Learned estimates of DFT results for known or invented materials (not simulated directly):

We ran ML-DFT (r2SCAN) on ScP2 (No. 14) and found that its m_h* is 0.5 m₀.

When AgAuV2O6 (No. 15) is calculated with ML-r2SCAN+U, the m_h* is 4 m₀.

When CsIO4 (No. 62) is calculated with ML-DFT (r2SCAN), the m_h* is 16 m₀.

When AgIn3As2Te2 (No. 5) is calculated with ML-r2SCAN+rVV10, the m_h* is 0.4 m₀.

We ran ML-r2SCAN+rVV10 on Li2S3 (No. 62) and found that its m_h* is 1.3 m₀.

When FeTeH4 (No. 63) is calculated with ML-r2SCAN+U, the m_h* is 1.6 m₀.

We ran ML-DFT (r2SCAN) on HgSnMoO6 (No. 163) and found that its m_h* is 1.4 m₀.

When Pb17PdTi6O36 (No. 8) is calculated with ML-r2SCAN+rVV10, the m_h* is 6 m₀.

When Ba2P2O7 (P-43m) is calculated with ML-DFT (r2SCAN), the m_h* is 4 m₀.

When HfTaSnO6 (No. 13) is calculated with ML-r2SCAN+rVV10, the m_h* is 4 m₀.

We ran ML-r2SCAN+rVV10 on Hg3GeI2 (Cmce) and found that its m_h* is 0.5 m₀.

When Cu2TeSe2S (No. 9) is calculated with ML-r2SCAN+rVV10, the m_h* is 0.8 m₀.

We ran ML-r2SCAN+rVV10 on Rb4Ca3Tl2Si3Te12 (No. 10) and found that its m_h* is 1.2 m₀.

When Ba2Sr4Zn3Sb6 (Ibam) is calculated with ML-r2SCAN+rVV10, the m_h* is 0.4 m₀.

When Sr22ThC3N20 (No. 72) is calculated with ML-DFT (r2SCAN), the m_h* is 4 m₀.

We ran ML-r2SCAN+rVV10 on CsMgGaCl6 (P312) and found that its m_h* is 11 m₀.

We ran ML-r2SCAN+U on Li5FeF8 (No. 65) and found that its m_h* is 14 m₀.

When AuScO2 (No. 166) is calculated with ML-DFT (r2SCAN), the m_h* is 0.7 m₀.

When K3Dy2ScTe6 (C2/m) is calculated with ML-r2SCAN+rVV10, the m_h* is 0.5 m₀.

We ran ML-DFT (r2SCAN) on Cs3Ca2SrF9 (P-3m1) and found that its m_h* is 9 m₀.

When Y2NBr2Cl (No. 5) is calculated with ML-r2SCAN+rVV10, the m_h* is 2.8 m₀.

When FrScF4 (No. 63) is calculated with ML-DFT (r2SCAN), the m_h* is 7 m₀.

When HgZnF4 (No. 205) is calculated with ML-r2SCAN+rVV10, the m_h* is 5 m₀.

We ran ML-r2SCAN+rVV10 on C26H32F2O2 (No. 2) and found that its m_h* is 11 m₀.